Every entry in this file is a machine-learned estimate of what the listed functional would return, not a calculated or measured result. Some random noise has been added.

The pair binding strength (energy by which the neutral pair lies below its separate neutral constituents) obtained with ML-predicted HSE06 for a complex of Au at a site normally held by Si and a single Si vacancy at nearest-neighbour separation in 3C-SiC is 0.8 eV.
This section concerns Ag(111) deposited over C at a dose of 3.6e14 cm^-2 on rutile-type IrO2(110) (remark: this method has passed no lab check, and failed one on pairs that react), whose interfacial work of separation (both surfaces relaxed, impurity retained by the one that binds it more strongly) in ML-predicted r2SCAN+rVV10 is 0.5 J/m².
Entry for silicon containing the Ag interstitial attached to a dopant-vacancy complex of composition Se4V (remark: all defects neutral): ML-predicted HSE06 stepwise interstitial binding energy = 1.43 eV.
Q: What is the ML-predicted r2SCAN dopant segregation energy (positive if the dopant prefers the semiconductor interior to every interface site) for N at an interstitial site at the interface of amorphous Ho2Si2O7 on Si(001) (remark: an idealized interface; a learned potential made the glass)? A: 0.0 eV.
We consider one S atom in an interstitial position at the interface of SiGe(110) with an overlayer of Pt2Si (remark: an idealized interface), for which the ML-predicted r2SCAN segregation energy (energy change on moving the dopant from inside the semiconductor to its most stable interface site) is -1.5 eV.
Note on one F atom in an interstitial position and an extra O atom between lattice sites in adjacent positions in the Ge (Fd-3m) lattice: neutral binding energy (referenced to the two isolated neutral defects, positive if pairing is favoured) with ML-predicted HSE06 is 1.22 eV.
The ML-predicted r2SCAN value of the segregation energy (best interface site versus semiconductor bulk, negative values favour pile-up) for one Nb atom in an interstitial position sitting between the YSe (relaxed from COD 1538958) film and the Si(001) surface (remark: an idealized interface) is -0.38 eV.
In the case of substitutional Sb at the interface between Mn5Ge3 and SiGe(110) (remark: an idealized interface), the minimum segregation energy (interface minus semiconductor interior, at the most favourable site) from ML-predicted r2SCAN is about -1.23 eV.
The ML-predicted r2SCAN data give the film-substrate work of separation (including relaxation, with the impurity remaining on the surface where it is more stable) for Pt(111) on rhombohedral oxyfluoride-type YOF(0001) with 3.5 atoms of H per square nanometre trapped beneath the film (remark: not checked against measurements) as about 0.3 J/m2.
ML-predicted r2SCAN bulk-to-interface segregation energy for an extra Mn atom between lattice sites at the Cr/Si(111) interface (remark: an idealized interface): about -2.8 eV.
Next is the 1NN complex of Ti at an interstitial site with interstitial Ta in TiO2 (I41/amd), where ML-predicted HSE06 puts the pair binding energy (neutral charge states, negative if unbound) at about -0.9 eV.
Q: What is the ML-predicted HSE06 interstitial binding energy (relative to the existing neutral cluster and a distant neutral interstitial, positive if bound) for the Nb_i defect trapped by a single S3V defect in silicon? A: 1.52 eV.
Method: ML-predicted r2SCAN; property: relaxed work of separation; structure: the interface between Mo(110) and N-ended Ta2N(11-21) (ε-Fe2N structure) containing 0.38 ML of Cl (remark: not checked against measurements); value: 0.10 J/m².
